Rough figures, taken from calculations and perturbed at random.

With approximate HSE06 hybrid DFT, the pairing energy for neutral defects (isolated defects minus complex) for Na on the Sn site paired with Y on the Sn site in romarchite (stannous oxide) is 0.7 eV.
The approximate HSE06 hybrid DFT prediction for the pairing energy for neutral defects (isolated defects minus complex) of B on C's site next to a vacancy of C in 4H-SiC (P63mc) is about 1.95 eV.
For F on the O site paired with F at an interstitial site in indium gallium zinc oxide (P2/m, an ordered alloy) (remark: F_i can rearrange into a lower defect), we find the approximate HSE06 hybrid DFT pairing energy for neutral defects (isolated defects minus complex) to be 2.6 eV.
For the pairing energy for neutral defects (isolated defects minus complex) of Al on the Si site paired with B on the Si site in β-trisilicon tetranitride, approximate HSE06 hybrid DFT yields about 1.08 eV.
Going by approximate HSE06 hybrid DFT, the pairing energy for neutral defects (isolated defects minus complex) for Mg on the Ga site paired with Mn on the Ga site in α-gallium(III) nitride should be about 0.59 eV.
